Estimates for ideal, clean interfaces

estimated r2SCAN+rVV10 predicts that Pm-3m LiTl(110) on P4/mmm TiAl(101) has an interfacial work of separation of 1.88 J/m². estimated r2SCAN+rVV10 predicts that a MgB2(10-11)/MgO2H2(0001) stack (remark: this method failed a lab check: work of separation) has an interfacial work of separation of 0.4 J/m². estimated r2SCAN+rVV10 gives a t-HfO2(001)/BaS3(001) stack an interfacial work of separation of 0.6 J/m². estimated r2SCAN+rVV10 gives an Ir(001) coating on WO2(111) (tugarinovite structure) (remark: this method has passed no lab check, and failed one on pairs that react) an interfacial work of separation of 2.45 J/m². estimated r2SCAN+rVV10 predicts that a Cr3C2(001)/tetragonal BaTiO3(110) stack (remark: this method failed a lab check: work of separation) has an interfacial work of separation of 2.22 J/m². estimated r2SCAN+rVV10 gives Fm-3m ThGe(100) on P-62m TaN(11-20) an interfacial work of separation of 2.03 J/m². estimated r2SCAN+rVV10 gives R-3m AgInO2(01-12) on I41/amd CaCrO4(110) an interfacial work of separation of 0.68 J/m². estimated r2SCAN+rVV10 predicts that a Sb(0001) coating on AlF3(11−20) (rhombohedral trifluoride structure) (remark: this method failed a lab check: a work of adhesion's change between two substrates) has an interfacial work of separation of 0.23 J/m². estimated r2SCAN+rVV10 predicts that P63/mmc La(0001) on P6/mmm YB2(10-11) has an interfacial work of separation of 2.19 J/m². estimated r2SCAN+rVV10 predicts that a PtTe2(0001)/SrAu2O4(100) stack (remark: this method failed a lab check: work of separation) has an interfacial work of separation of 1.19 J/m². estimated r2SCAN+rVV10 gives an YRh2(110)/NdMg2(111) stack an interfacial work of separation of 3.2 J/m². estimated r2SCAN+rVV10 predicts that a Rh(100)/Ag(111) stack has an interfacial work of separation of 3.18 J/m².